ML estimates for real and hypothetical materials:

When the In0.1875Al0.125Ga0.6875As0.6875P0.3125/Zn0.1875Cd0.1875Mg0.625S0.3125Se0.6875 interface (substrate: Zn0.375Cd0.625Se(001)) is calculated with ML-HSE06 + spin-orbit coupling (remark: this method failed a lab check), the CBO (Zn0.1875Cd0.1875Mg0.625S0.3125Se0.6875 − In0.1875Al0.125Ga0.6875As0.6875P0.3125) is 0.33 eV.
We ran ML-r2SCAN+rVV10 with HSE06 band edges on a P antisite on the Se site (P_Se) in In4BaP4Se (space group R3m, rhombohedral) (in the growth limit that most favours this defect) (remark: further charges may be stable) and found that its defect formation energy at mid-gap is 0.21 eV.
When Cu4KCa3 (space group Im-3m, cubic) is calculated with ML-r²SCAN, the bulk modulus B is 31.5 GPa.
When In4Pd3Ir (space group P1, triclinic) is calculated with ML-r²SCAN, the intraband plasma frequency is 4.61 eV.
We ran ML-r2SCAN+rVV10 on single-layer PtS2 on a Ta(110) electrode and found that its rigid work of separation is 5.37 J/m^2.
When C36H36Re2Ti2 (space group P-1, triclinic) is calculated with ML-r2SCAN+rVV10, the electron effective mass m* is 13.4 mₑ.
We ran ML-r2SCAN+U on a neutral O vacancy in Tl2CoGeO4 (space group Pmn21) (O-rich) and found that its E_form is 3.22 eV.
We ran ML-r2SCAN+rVV10 on Bi2LaBaS6 (space group P21/c, monoclinic) and found that its effective mass of a hole (m*_h) is 1.03 mₑ.
When Li on Zn's site in CdZnS2 (space group Pna21) is calculated with ML-HSE06 (remark: further charges may be stable), the transition level ε(0/-1) measured from the VBM is 0.21 eV.
When NiH12Ir3Rh4 (space group R-3m) is calculated with ML-PBEsol, the room-temperature resistivity is 14.7 μΩ·cm.
We ran ML-r2SCAN with HSE06 band edges on Sb vacancy in AgZn2SbS4 (space group I-42m) (remark: further charges may be stable) and found that its transition level ε(+1/0) measured from the VBM is 0.57 eV.
We ran ML-r²SCAN on a largely disordered BaTa electrode on SiO2 (remark: a learned potential made the glass) and found that its unrelaxed work of adhesion is 2.96 J/m^2.
When Na(110) on Sn-ended SrSnO3(010) (orthorhombic perovskite structure) is calculated with ML-r2SCAN+rVV10 with HSE06 band edges, the Schottky barrier to the conduction band is -0.15 eV.
We ran ML-r2SCAN+rVV10 on NbO(110) [Pm-3m] on an InSe(0001) [P63/mmc] substrate (remark: this method failed a lab check) and found that its work of separation (WoS) is 1.11 J/m^2.
We ran ML-RPBE on a (130)-oriented AuB surface (space group Cmcm, orthorhombic) and found that its E_ads(H) from RPBE is -0.17 eV.
When a film of Y0.9Ge0.1O1.55 on single-layer WS2 is calculated with ML-r2SCAN with hybrid band edges (remark: a learned potential made the glass; this method failed a lab check), the conduction-edge offset (Y0.9Ge0.1O1.55 relative to WS2) is 2.98 eV.
When a-(SiO2)0.76(MgO)0.24 is calculated with ML-r²SCAN (remark: a learned potential made the glass), the per-atom formation energy is -2.91 eV atom⁻¹.
We ran ML-r²SCAN on Na2SiSe3 (space group I4/mmm, tetragonal) and found that its isotopically pure average lattice thermal conductivity at 300 K (r2SCAN, BTE) is 0.75 W/m·K.
We ran ML-r2SCAN+rVV10 on NbTlH2F8 (space group P-1, triclinic) and found that its estimated E_g is 4.10 eV.
We ran ML-r²SCAN on amorphous Sb86Mg14 oxide (remark: a learned potential made the glass) and found that its estimated gap with tail states is 2.42 eV.
When Mg2PN3 (space group P42/mnm, tetragonal) is calculated with ML-r²SCAN, the bulk modulus B is 153 GPa.
When a-(HfO2)0.99(Y2O3)0.01 is calculated with ML-r²SCAN (remark: a learned potential made the glass), the ε(0) is 19.3.
When a-Si0.44W0.43B0.13O1.662N0.469 is calculated with ML-r2SCAN+rVV10 (remark: a learned potential made the glass), the energy of formation ΔE_f is -2.17 eV atom⁻¹.
When a-In21P23Te56 is calculated with ML-r2SCAN+rVV10 (remark: a learned potential made the glass), the density is 5.23 g/cm^3.